{"compound": "ScNiSb", "space_group": "F-43m", "system": "N replacing Sb (N_Sb)", "method": "ML-HSE06", "remark": "further charges may be stable", "transition level below conduction band (0/-1) [eV]": 0.2}
{"compound": "RhSbS3", "space_group": "Pnma", "system": "F replacing S (F_S)", "method": "ML-HSE06", "remark": "further charges may be stable", "transition level below conduction band (0/-1) [eV]": 0.1}